Approximate values from a learned model.

Calculations on Al1 Cu1 Mg2 Pd2 Y3 in Amm2, No. 38 with ML-r2SCAN yield an ε_2^inter(1.5 eV) of 20.